Surrogate-model predictions

ML-predicted HSE06 gives a W_In substitution next to Y on the Zn site in crystalline InGaZnO4, with Ga and Zn ordered in rows a binding energy of the +3 complex of -0.44 eV.

ML-HSE06 predicts that the P_O-Zn_i complex in B4 ZnO has an energy released by the reaction P_O(0) + Zn_i(+2) → P_O–Zn_i(+2) of 0.74 eV.